These calculated values have been blurred a little, so none is exact.

When the Si$_{0.5}$Ge$_{0.5}$/Ge(001) heterojunction with an interfacial Ge or Si atom replaced by Tl (at a coverage of 1.55 × 10¹⁴ atoms cm⁻²) (remark: the alloy is an ordered stand-in) is treated with approximate r2SCAN, the segregation energy (from the interior of Si0.5Ge0.5) is about -0.18 eV.
The segregation energy (from the interior of Al0.25Ga0.75N) obtained with approximate HSE06 for Sc in place of Al or Ga at the interface of Al0.25Ga0.75N on GaN(0001) (2.85×10¹⁴ per cm²) is about 0.06 eV.
The entry for the Ca$_{0.5}$Pb$_{0.5}$Zr$_{0.25}$Ge$_{0.75}$O$_3$/LaY$_{0.25}$Al$_{0.75}$O$_3$ heterojunction on LaAl$_{0.75}$Y$_{0.25}$O$_3$(001) (remark: this method failed a lab check: barrier for electrons) records the approximate dielectric-dependent hybrid with spin–orbit coupling electron barrier from the first layer into the second as 1.94 eV.
For a system consisting of a Σ9(221) boundary in cobalt with nitrogen segregated to interstitial site 1, the approximate r2SCAN segregation energy per defect is -0.96 eV.
The segregation energy from the bulk for substitutional As on Si site 3 of plane 5, with 4 Si nearest neighbors, in wide sample 2 of an amorphous Ti$_{0.50}$Si$_{0.50}$ contact to Si, according to approximate r2SCAN (VASP, relaxed), is 0.1 eV.
For Hf interstitial migration in cubic ZnS (F$\bar{4}$3m, zinc-blende, q = +4) (remark: In r2SCAN a form with the displaced host atom further from the guest, or the host further rearranged, lies up to 0.3 eV below the lowest compact form), the migration barrier (in all three dimensions) expected from approximate r2SCAN is about 1.02 eV.
Here the top of the highest hop in which the guest moves for Va$_{\mathrm{As}}$-mediated P$_{\mathrm{As}}$ diffusion in cubic GaAs (F$\bar{4}$3m, zinc-blende, q = -1) is given by approximate HSE06 as about 2.2 eV.
[approximate r2SCAN] The activation energy of diffusion for Va$_{\mathrm{Ti}}$-mediated Si$_{\mathrm{Ti}}$ diffusion in hexagonal Ti (P6$_3$/mmc, hcp) is about 3.50 eV.
The approximate r2SCAN+rVV10 unrelaxed work of separation for monolayer WSSe (Se side down) on Fe(100) is about 0.90 J/m².
Going by approximate HSE06 (VASP, unrelaxed), the segregation energy from the bulk for substitutional P on Si site 1 (3 Ge and 1 Si neighbors) in layer 1 of the a-Ti$_{0.50}$(Si,Ge)0.50/Si$_{0.5}$Ge$_{0.5}$ interface (sample 15) should be -0.64 eV.
Evaluating the valence offset (film less substrate) for TiO$_2$ (100) (P4$_2$/mnm) with a trigonal Te (10$\bar{1}$0) overlayer with approximate r2SCAN+rVV10 with HSE06 band edges gives about 3.12 eV.
Result for InAs0.0625P0.9375/InAs0.3125P0.6875 on InP(001), approximate HSE06 with spin–orbit coupling level, electron barrier from the first layer into the second: -0.04 eV.
Entry for Mg in place of Al or In at the interface of In0.5Al0.5As on InP(001) (0.72×10¹⁴ per cm²): approximate r2SCAN segregation energy (from the interior of InP) = -0.1 eV.
The approximate r2SCAN value of the segregation energy (from the interior of Si) for C incorporated on Ge or Si sites at the boundary between the Si$_{0.75}$Ge$_{0.25}$ layer and the underlying Si(001) (at a coverage of 0.42 × 10¹⁴ atoms cm⁻²) (remark: the alloy is an ordered stand-in) is 0.0 eV.
Using approximate r2SCAN+rVV10 with HSE06 band edges, we find that the conduction offset (film less substrate) for tetragonal SrO$_2$ (001) with a cubic LaAlO$_3$ (100) overlayer is about -0.23 eV.
